Surrogate-model predictions

| Formula | Method | Remark | Work of separation [J/m²] |
|---|---|---|---|
| 413 MAX phase AlTi4N3(0001)/cubic LaRh2(111) interface | estimated r²SCAN+rVV10 | - | 3.15 |
| cubic Ti2C(111)/MAX-phase V2GaC(0001) interface | estimated r²SCAN+rVV10 | - | 6.19 |
| rhombohedral Ga2O3(0001)/rhombohedral RbIO3(11-20) interface | estimated r²SCAN+rVV10 | - | 0.81 |
| cubic CoSi2(110)/orthorhombic GaO2H(100) interface | estimated r²SCAN+rVV10 | this method failed a lab check: work of separation | 0.7 |
| rhombohedral RbHoO2(10-14)/ferroelectric orthorhombic HfO2(110) interface | estimated r²SCAN+rVV10 | - | 1.7 |
| corundum-structured In2O3(11−20)–Mg(0001) interface | estimated r²SCAN+rVV10 | this method failed a lab check: a work of adhesion's change between two substrates | 2.15 |
| monoclinic NbAs2(20-1)/face-centered cubic Au(111) interface | estimated r²SCAN+rVV10 | - | 1.88 |
| cubic Fe4N(100)/cubic FeNi3(100) interface | estimated r²SCAN+rVV10 | - | 5.34 |
| MgCu2-type YPt2(110)/post-perovskite CaPtO3(110) interface | estimated r²SCAN+rVV10 | this method failed a lab check: work of separation | 4.63 |
| hexagonal AuSn(0001)/cubic LaMg2(111) interface | estimated r²SCAN+rVV10 | - | 3.04 |
| CsCl-type PrMg(110)/hexagonal WN(0001) interface | estimated r²SCAN+rVV10 | - | 4.3 |
| MgCu2-type ZrW2(111)/α-GaF3(01-12) interface | estimated r²SCAN+rVV10 | this method failed a lab check: work of separation | 2.42 |
| cubic MgPd(100)/trirutile MgSb2O6(100) interface | estimated r²SCAN+rVV10 | this method failed a lab check: work of separation | 2.6 |
| TiAl(101) on MoSi2(110) (molybdenum disilicide structure) | estimated r²SCAN+rVV10 | this method has passed no lab check, and failed one on pairs that react | 3.54 |
| Cmce Ga(001) on Fd-3m MgCu2(111) | estimated r²SCAN+rVV10 | - | 2.65 |
| monoclinic Ta2O5(111)/orthorhombic Si2N2O(110) interface | estimated r²SCAN+rVV10 | - | 2.09 |
| hexagonal MoN(10-11)/hexagonal MnAs(10-10) interface | estimated r²SCAN+rVV10 | - | 1.91 |
| P4/mmm FePt(001) on Cmcm HfSi2(021) | estimated r²SCAN+rVV10 | - | 4.3 |
| I41/amd LuVO4(100) on P-3m1 CaMg2N2(0001) | estimated r²SCAN+rVV10 | - | 0.85 |
| trirutile MgSb2O6(100)/cubic BaSnO3(100) interface | estimated r²SCAN+rVV10 | - | 1.09 |
| Fm-3m SnTe(100) on Fm-3m NaCl(100) | estimated r²SCAN+rVV10 | - | 0.23 |
| OsB2(110)–Al(111) interface | estimated r²SCAN+rVV10 | this method has passed no lab check, and failed one on pairs that react | 2.73 |
| Fd-3m LaPt2(110) on F-43m ZnSe(110) | estimated r²SCAN+rVV10 | this method failed a lab check: work of separation | 1.47 |
| cubic Ca(100)/hexagonal Pt2B(0001) interface | estimated r²SCAN+rVV10 | - | 2.94 |